Approximate values: calculated results with some random noise added.

According to approximate HSE06 hybrid DFT, the E_mig along [1 -1 -1] for Cu interstitial migration in garnet Al5Y3O12 (q=+2, unpaired electrons: 1) equals about 0.00 eV.
As for Li interstitial migration in diamond-cubic Ge (q=+1), the migration barrier for 3D diffusion with approximate HSE06 hybrid DFT comes out at about 0.17 eV.
[approximate r2SCAN meta-GGA] The E_mig along [0 1 0] for the Ge–vacancy pair moving on the Ni sublattice in orthorhombic NiSi is about 2.22 eV.
Method: approximate HSE06 hybrid DFT; property: migration barrier for 3D diffusion; structure: H migration by the interstitial mechanism in CdTe (F-43m, zinc-blende, charge -1); value: 0.82 eV.
With the approximate HSE06 hybrid DFT functional, the migration barrier for 3D diffusion for the Ge–vacancy pair moving on the Si sublattice in diamond-cubic Si (q=0) works out to about 0.57 eV.
The approximate HSE06 hybrid DFT functional places the migration barrier for 3D diffusion for vanadium interstitial migration in zincblende GaP (q=0, unpaired electrons: 5) at 0.98 eV.
The short answer is that the approximate r2SCAN meta-GGA migration barrier for 3D diffusion for the Si–vacancy pair moving on the Al sublattice in fcc Al is about 0.89 eV.
Within the approximate r2SCAN meta-GGA approximation, the migration barrier for 3D diffusion for B interstitial migration in zincblende GaP (q=-1) takes the value about 1.3 eV.
With exchange and correlation described by approximate HSE06 hybrid DFT, the migration barrier for 3D diffusion for C migration by the interstitial mechanism in BeO (P63mc, wurtzite, charge -2) is about 2.02 eV.
